# Learned estimates of DFT results for possibly hypothetical materials (not first-principles results)

LiVRuGe [F4̄3m] was studied in ML-HSE06, where its predicted band gap equals 0.84 eV.
Within ML-r2SCAN, the (210) surface of Cs2PaTaO6 [Fm-3m] is found to have a surface energy of 0.82 J/m².
Within ML-r2SCAN, a Hf₃Si₂/GaP(001) Schottky junction is found to have an interface energy of 0.42 J/m².
RaMgBr₄ [Cmc2₁] (T/K = 300) was studied in ML-r2SCAN, where its isotopically pure lattice thermal conductivity equals 0.47 W/(m K).
Within ML-r2SCAN+rVV10, Ce(111) on Nb2O5(110) (B-type pentoxide structure) (remark: this method failed a lab check) is found to have a work of separation of 2.64 J/m².
Within ML-r2SCAN, amorphous Pb36Ag11Te53 (remark: a learned potential made the glass) is found to have a static dielectric constant of 33.3.
Al interstitial migration in ordered Ga₀.₂₅Al₀.₇₅P [P4̄3m] (ion charge: 3, path: the easiest) was studied in ML-HSE06 on a learned potential's paths, where its migration barrier equals 1.45 eV.
Within ML-r2SCAN, Mn4Co8Ga3Al [P-42m] is found to have a bulk modulus of 187 GPa.
VRh₆Zn [P4/mmm] was studied in ML-r2SCAN, where its bulk modulus equals 251 GPa.
Ca5Ir2ICl [Aea2] was studied in ML-r2SCAN, where its bulk modulus equals 34.2 GPa.
a-Ga–Ge–S (32 at.% Ga, 11 at.% Ge and 57 at.% S) was studied in an ML model of a learned potential, where its density equals 3.35 g/cm³.
ScAl₂N₃ [P6₃mc] was studied in ML-HSE06, where its predicted band gap equals 4.06 eV.
BaAg₂GeTeSe₃ [P1] was studied in ML-HSE06, where its electronic permittivity equals 7.11.
Within ML-r2SCAN, a (113) slab of PtBe [P4/mmm] is found to have a work function of 4.82 eV.
Y₂TiCoC₃ [P4/mmm] was studied in ML-PBEsol, where its formation energy equals -0.39 eV per atom.
BaLa2Co7B9 [Cm] was studied in ML-r2SCAN, where its formation energy equals -0.33 eV per atom.
Within ML-r2SCAN+rVV10, a (112̄1) slab of GeP₂O₇BiH₃ [P3] is found to have a surface energy of 0.63 J/m².
a-Ga–Te–Se (9 at.% Ga, 58 at.% Te and 33 at.% Se) was studied in ML-r2SCAN with HSE06's shift (remark: a learned potential made the glass; this method failed a lab check), where its predicted Tauc gap equals 0.66 eV.
A F-for-O substitution (F_O) in Ti₃SiO₈ [I4̄2m] was studied in ML-r2SCAN with HSE06 band edges (remark: further charges may be stable), where its transition level above valence band (+1/0) equals 3.68 eV.
Within ML-r2SCAN, CuPS [Pca21] is found to have a hole mass of 0.57 m_e.
an Os(0001)/rock salt-structured NbC(110) stack was studied in ML-r2SCAN+rVV10 (remark: this method failed a lab check), where its work of separation equals 5.06 J/m².
Within ML-r2SCAN, Mn₅Co₁₀SbP₂ [Cmmm] is found to have a plasma frequency of 2.96 eV.
Within ML-HSE06, C₁₇H₁₄ClIO₂S [P1̄] is found to have an electronic permittivity of 3.04.
Within ML-r2SCAN+rVV10, a Ca(111)/rock salt-structured ZrC(001) stack (remark: this method failed a lab check) is found to have a work of separation of 1.52 J/m².
CdAl2Te4 [P-42m] was studied in ML-r2SCAN and r2SCAN+rVV10, where its electronic permittivity equals 7.19.
a-SnSrLaON (24.3 at.% Sn, 10.6 at.% Sr, 3 at.% La, 59 at.% O and 3.1 at.% N) was studied in ML-r2SCAN+rVV10 (remark: a learned potential made the glass), where its Young's modulus equals 90 GPa.
Within ML-r2SCAN+rVV10 with HSE06 band edges, Fe(110) on YAlO3(100) (orthorhombic perovskite structure) is found to have an electron barrier of 3.04 eV.
Within ML-r2SCAN, crystalline MoVN₂ in contact with a-HfO₂ (remark: a learned potential made the glass; this method failed a lab check) is found to have an effective work function of 3.99 eV.
Within ML-r2SCAN, Ni–W–Zr–B amorphous alloy (46 at.% Ni, 19 at.% W, 18 at.% Zr and 17 at.% B) (remark: a learned potential made the glass) is found to have a formation energy of -0.15 eV/atom.
Within ML-r2SCAN+rVV10, V(110) on HfN(110) (rock salt structure) (remark: this method failed a lab check) is found to have a work of separation of 4.50 J/m².
Within ML-r2SCAN with HSE06 band edges, a NbIr/F-terminated diamond(110) Schottky junction (remark: this method failed a lab check) is found to have an electron barrier of 0.77 eV.
Within ML-r2SCAN+rVV10, Cs₂CdBr₂F₂ [C2/c] is found to have a bulk modulus of 22.7 GPa.